Estimates for ideal, clean interfaces

Calculations on Pm-3m ZrIr3(100) on Fm-3m Rh(111) with surrogate r²SCAN+rVV10 yield a work of separation of 5.36 J/m².

Calculations on Ta5B6 (010) on top of monoclinic MoTe2 (001) with surrogate r²SCAN+rVV10 yield a work of separation of 1.08 J/m².

With surrogate r²SCAN+rVV10, we obtain for Ti3AlC (100) on top of TiGa3 (001) a work of separation of 3.38 J/m².

Calculations on Fe (100) on top of AuSn4 (010) with surrogate r²SCAN+rVV10 yield a work of separation of 2.98 J/m².

Calculations on Ir (100) on top of BaMoO4 (101) with surrogate r²SCAN+rVV10 (remark: this method failed a lab check: work of separation) yield a work of separation of 0.85 J/m².

Calculations on Pd4S (100) on top of NbRu (111) with surrogate r²SCAN+rVV10 yield a work of separation of 4.48 J/m².

Calculations on Cr5B3 (001) on top of TiTc (111) with surrogate r²SCAN+rVV10 yield a work of separation of 5.4 J/m².

Calculations on Fm-3m ScSe(100) on Pm-3m TiIr3(111) with surrogate r²SCAN+rVV10 yield a work of separation of 2.56 J/m².

With surrogate r²SCAN+rVV10, we obtain for LaGa2 (10-12) on top of AuZn (110) a work of separation of 2.29 J/m².

With surrogate r²SCAN+rVV10, we obtain for TbHg (111) on top of MnIr (101) a work of separation of 3.35 J/m².

Calculations on NiSi2 (110) on top of In (110) with surrogate r²SCAN+rVV10 yield a work of separation of 1.24 J/m².

With surrogate r²SCAN+rVV10, we obtain for Ir (111) on top of hexagonal CdS (10-10) (remark: this method failed a lab check: work of separation) a work of separation of 1.68 J/m².

With surrogate r²SCAN+rVV10, we obtain for CoSi (001) covered by Al (111) (remark: this method has passed no lab check, and failed one on pairs that react) a work of separation of 2.74 J/m².

Calculations on TaN (10-10) [P-6m2] on top of InGaO3 (11-20) with surrogate r²SCAN+rVV10 (remark: this method failed a lab check: work of separation) yield a work of separation of 1.18 J/m².

Calculations on Ni3C (10-14) on top of cubic GaN (100) with surrogate r²SCAN+rVV10 (remark: this method failed a lab check: work of separation) yield a work of separation of 4.12 J/m².

Calculations on PrCd (111) on top of Li2CeN2 (0001) with surrogate r²SCAN+rVV10 (remark: this method failed a lab check: work of separation) yield a work of separation of 1.25 J/m².

Calculations on Co2Si (001) on top of trigonal GeO2 (10-11) with surrogate r²SCAN+rVV10 (remark: this method failed a lab check: work of separation) yield a work of separation of 2.14 J/m².

With surrogate r²SCAN+rVV10, we obtain for ZrSe2 (0001) on top of LaNbO4 (110) a work of separation of 0.46 J/m².

With surrogate r²SCAN+rVV10, we obtain for MoC (10-10) on top of W2B (101) a work of separation of 5.36 J/m².

Calculations on Fm-3m LaH2(111) on Pnma NiGe(011) with surrogate r²SCAN+rVV10 yield a work of separation of 2.03 J/m².

Calculations on Ca2Ta2O7 (110) on top of Cu3VS4 (110) with surrogate r²SCAN+rVV10 yield a work of separation of 0.7 J/m².

Calculations on YAlO3 (001) covered by Pt (111) with surrogate r²SCAN+rVV10 (remark: this method failed a lab check: a work of adhesion's change between two substrates) yield a work of separation of 1.47 J/m².

With surrogate r²SCAN+rVV10, we obtain for P-3m1 Ta2C(0001) on P6/mmm TaB2(0001) a work of separation of 6.66 J/m².

Calculations on SrMg (110) on top of LaCd (100) with surrogate r²SCAN+rVV10 yield a work of separation of 1.27 J/m².

With surrogate r²SCAN+rVV10, we obtain for LaSn3 (100) on top of ZrC (100) a work of separation of 2.22 J/m².

Calculations on Rb2PtS2 (001) on top of cubic ZnS (110) with surrogate r²SCAN+rVV10 yield a work of separation of 0.32 J/m².

Calculations on RuO2 (100) covered by Sb (0001) with surrogate r²SCAN+rVV10 (remark: this method has passed no lab check, and failed one on pairs that react) yield a work of separation of 0.7 J/m².

With surrogate r²SCAN+rVV10, we obtain for I4/mmm SnF4(001) on Pm-3m CsPbF3(110) a work of separation of 0.27 J/m².

With surrogate r²SCAN+rVV10, we obtain for Ti2O3 (0001) on top of YB12 (111) a work of separation of 2.87 J/m².

With surrogate r²SCAN+rVV10, we obtain for LaRh (010) on top of NdMg2 (100) a work of separation of 1.5 J/m².

Calculations on Pm-3m Ca3SnO(110) on Fm-3m BaSe(100) with surrogate r²SCAN+rVV10 yield a work of separation of 0.59 J/m².

Calculations on Zr (10-11) on top of TiAl (101) with surrogate r²SCAN+rVV10 yield a work of separation of 3.48 J/m².